A fitted model's guesses (not first-principles results)

With ML-DFT (r2SCAN), we obtain for niobium in iridium at 650 K a Gibbs energy of GB segregation of -0.33 eV.
With ML-r2SCAN with hybrid band edges, we obtain for 4H-SiC covered by Nb₀.₇Si₀.₃O₁.₇₁N₀.₄₃ (remark: a learned potential made the glass; this method failed a lab check) a conduction band offset (CBO, Nb₀.₇Si₀.₃O₁.₇₁N₀.₄₃ minus 4H-SiC) of -0.20 eV.
With ML-r2SCAN+rVV10, we obtain for Pb(111) on CaMoO4(001) (scheelite structure) (remark: this method failed a lab check) a separation work of 0.32 J/m².
With an ML model of a dielectric-dependent hybrid + SOC, we obtain for PbZrO₃/K₀.₅Ag₀.₅Ta₀.₂₅Nb₀.₇₅O₃ (substrate: BaTiO₃(001)) (remark: this method failed a lab check) a VBO (PbZrO₃ relative to K₀.₅Ag₀.₅Ta₀.₂₅Nb₀.₇₅O₃) of 0.56 eV.
Calculations on the (31-1) surface of Mg8Ir2Au (C2/m) with ML-r2SCAN+rVV10 yield an E_vac − EF of 3.84 eV.
With ML-hybrid DFT (HSE06), we obtain for Na₆CeO₅ (I4mm) an estimated E_gap of 4.15 eV.
Calculations on a ScRh₃/AlN(101̄0) stack with ML-r2SCAN with HSE06 band edges (remark: this method failed a lab check) yield an electron Schottky barrier of 2.80 eV.
With an ML model of a dielectric-dependent hybrid + SOC, we obtain for PbTi₀.₅Ge₀.₅O₃/Ba₀.₅Sr₀.₅TiO₃ (substrate: AgSbO₃(001)) (remark: this method failed a lab check) a VBO (PbTi₀.₅Ge₀.₅O₃ relative to Ba₀.₅Sr₀.₅TiO₃) of 0.71 eV.
Calculations on KBe4(PO4)3 (Pccn) with ML-DFT (r2SCAN) yield an estimated E_gap of 6.60 eV.
With ML-hybrid DFT (HSE06), we obtain for amorphous Si71Al22Y7 oxide (remark: a learned potential made the glass) an estimated Eg including tail states of 5.93 eV.
With ML-DFT (r2SCAN), we obtain for TiV₂C₃ (I4/mmm) an estimated E_gap of 0.00 eV.
Calculations on Sc2Ti3Ir3PbS (R3m) with ML-r2SCAN+rVV10 yield a modulus of rigidity (G) of 61 GPa.
With ML-hybrid DFT (HSE06), we obtain for La₃TbO₆ (R3̄) an electronic dielectric constant of 3.70.
Calculations on PbHfO₃/SrSnO₃ (substrate: Ba₀.₅Pb₀.₅SnO₃(001)) with an ML model of a dielectric-dependent hybrid + SOC (remark: this method failed a lab check) yield a CBO (SrSnO₃ relative to PbHfO₃) of -0.73 eV.
With ML-DFT (r2SCAN), we obtain for amorphous 32K₂O–36.1SiO₂–16.4Al₂O₃–15.6B₂O₃ (mol%) (remark: a learned potential made the glass) a static k value of 6.07.
Calculations on amorphous Ge18S47Se35 with an ML model of a learned potential yield a ρ of 3.00 g/cm^3.
Calculations on chromium in rhodium at 750 K with ML-DFT (r2SCAN) yield a Gibbs energy of GB segregation of -0.11 eV.
Calculations on a fluorine dopant on a selenium site in ordered Mg₀.₅Hg₀.₅Se (P3m1) with ML-hybrid DFT (HSE06) (remark: further charges may be stable) yield a donor level (+1/0) above Ev of 1.15 eV.
Calculations on Ca₀.₅Pb₀.₅SnO₃/K₀.₅Ag₀.₅NbO₃ (substrate: PrScO₃(001)) with an ML model of a dielectric-dependent hybrid + SOC (remark: this method failed a lab check) yield a VBO (Ca₀.₅Pb₀.₅SnO₃ relative to K₀.₅Ag₀.₅NbO₃) of 0.28 eV.
Calculations on Au2ZnAl (Cm) with ML-DFT (r2SCAN) yield a bulk elastic modulus of 125 GPa.
With ML-r2SCAN+rVV10, we obtain for monolayer PdS2 on PtTe a work of adhesion W_adh for rigid separation of 0.32 J/m².
Calculations on BiSb3O6 (Cmmm) with ML-hybrid DFT (HSE06) yield an estimated E_gap of 2.64 eV.
With ML-DFT (r2SCAN), we obtain for V₂AlN (P6₃/mmc) a modulus of rigidity (G) of 134 GPa.
With ML-DFT (r2SCAN), we obtain for Cu₃Zn₄ (I4̄3m) a formation energy per atom of -0.09 eV per atom.
With ML-DFT (r2SCAN), we obtain for NaBi(SeO₄)₂ (C2/m) a formation energy per atom of -1.07 eV per atom.
Calculations on amorphous 55.6In₂O₃–38.7ZnO–5.6La₂O₃ (mol%) with ML-r2SCAN with HSE06's shift (remark: a learned potential made the glass; this method failed a lab check) yield an estimated optical band gap (Tauc) of 2.12 eV.
With ML-r2SCAN+rVV10 with HSE06 band edges, we obtain for CuAu-I-type MnPt(110) on tetragonal Sr₃Ti₂O₇(001) (remark: this method failed a lab check) an electron Schottky barrier of 0.29 eV.
Calculations on Au₆O₂Na₄F₆ (Pca2₁) with ML-r2SCAN+rVV10 yield a bulk elastic modulus of 55 GPa.
With ML-HSE06 + SOC, we obtain for ZnSe0.9375Te0.0625/Al0.75Ga0.25As on GaAs(001) (remark: this method failed a lab check) a CBO (Al₀.₇₅Ga₀.₂₅As relative to ZnSe₀.₉₃₇₅Te₀.₀₆₂₅) of 0.25 eV.
Calculations on a-Mg₂₉As₆Se₄₀S₂₅ with ML-DFT (r2SCAN) (remark: a learned potential made the glass) yield a static k value of 10.5.
With ML-DFT (r2SCAN), we obtain for the (1 1 1) surface of CaBi₄O₉ (P2/c) a surface energy γ of 0.60 J/m².
Calculations on the (0001) surface of SrCu₃Ru₄O₁₅ (R3̄) with ML-DFT (r2SCAN) yield an O adsorption energy (r2SCAN) of 2.65 eV.